Surrogate-model predictions

According to ML-HSE06, the Cl-on-C substitution with an extra N atom between lattice sites as its nearest neighbour in 4H-SiC has an energy gain upon Cl_C(+2) + N_i(-1) → Cl_C–N_i(+1) of 2.05 eV.